# A fitted model's guesses

PbTi0.25Ge0.75O3/PbZrO3 heterojunction grown on KTa0.5Nb0.5O3(001) by an ML model of a dielectric-dependent hybrid with spin–orbit coupling (remark: this method failed a lab check) → conduction band lineup (second layer measured from the first layer) 0.63 eV
BiInO3/Ba0.5Pb0.5TiO3 heterojunction grown on LaScO3(001) by an ML model of a dielectric-dependent hybrid with spin–orbit coupling (remark: this method failed a lab check) → conduction band lineup (second layer measured from the first layer) -0.87 eV
KSbO3/Sr0.5Ca0.5Sn0.5Ti0.5O3 heterojunction grown on Sr0.5Ca0.5TiO3(001) by an ML model of a dielectric-dependent hybrid with spin–orbit coupling (remark: this method failed a lab check) → conduction band lineup (second layer measured from the first layer) 3.91 eV
BiAl0.75Lu0.25O3/LaAl0.75Y0.25O3 heterojunction grown on SrTiO3(001) by an ML model of a dielectric-dependent hybrid with spin–orbit coupling (remark: this method failed a lab check) → conduction band lineup (second layer measured from the first layer) 2.51 eV
LaScO3/PbHf0.25Ti0.75O3 heterojunction grown on SrTiO3(001) by an ML model of a dielectric-dependent hybrid with spin–orbit coupling (remark: this method failed a lab check) → conduction band lineup (second layer measured from the first layer) -2.83 eV
LaScO3/YIn0.5Lu0.5O3 heterojunction grown on NaSbO3(001) by an ML model of a dielectric-dependent hybrid with spin–orbit coupling (remark: this method failed a lab check) → conduction band lineup (second layer measured from the first layer) -0.12 eV
KTaO3/La0.5Y0.5Al0.5Sc0.5O3 heterojunction grown on LaAl0.5Y0.5O3(001) by an ML model of a dielectric-dependent hybrid with spin–orbit coupling (remark: this method failed a lab check) → conduction band lineup (second layer measured from the first layer) 2.77 eV
β-Al1.25Ga0.75O3/β-Ga2O3 heterojunction grown on β-Al0.25Ga1.75O3(001) by an ML model of a dielectric-dependent hybrid with spin–orbit coupling (remark: this method failed a lab check) → conduction band lineup (second layer measured from the first layer) -1.14 eV
NaSbO3/LaAlO3 on SrTiO3(001) by an ML model of a dielectric-dependent hybrid with spin–orbit coupling (remark: this method failed a lab check) → conduction band lineup (second layer measured from the first layer) 2.82 eV
SrZrO3/Ba0.5Sr0.5HfO3 heterojunction grown on LaScO3(001) by an ML model of a dielectric-dependent hybrid with spin–orbit coupling (remark: this method failed a lab check) → conduction band lineup (second layer measured from the first layer) 0.13 eV
Ba0.5Pb0.5TiO3/SrHfO3 heterojunction grown on PbZr0.25Ti0.75O3(001) by an ML model of a dielectric-dependent hybrid with spin–orbit coupling (remark: this method failed a lab check) → conduction band lineup (second layer measured from the first layer) 2.50 eV
YLuO3/KTaO3 heterojunction grown on SrTiO3(001) by an ML model of a dielectric-dependent hybrid with spin–orbit coupling (remark: this method failed a lab check) → conduction band lineup (second layer measured from the first layer) -3.14 eV
LaScO3/PbSn0.5Ti0.5O3 heterojunction grown on GdScO3(001) by an ML model of a dielectric-dependent hybrid with spin–orbit coupling (remark: this method failed a lab check) → conduction band lineup (second layer measured from the first layer) -2.26 eV
β-AlGaO3/β-Ga2O3 on β-AlIn0.25Ga0.75O3(010) by an ML model of a dielectric-dependent hybrid with spin–orbit coupling (remark: this method failed a lab check) → conduction band lineup (second layer measured from the first layer) -1.11 eV
KNbO3/LaGa0.75Sc0.25O3 heterojunction grown on KTaO3(001) by an ML model of a dielectric-dependent hybrid with spin–orbit coupling (remark: this method failed a lab check) → conduction band lineup (second layer measured from the first layer) 3.37 eV
β-Al0.75In0.5Ga0.75O3/β-Ga2O3 on β-Al0.25In0.25Ga1.5O3(001) by an ML model of a dielectric-dependent hybrid with spin–orbit coupling (remark: this method failed a lab check) → conduction band lineup (second layer measured from the first layer) -0.11 eV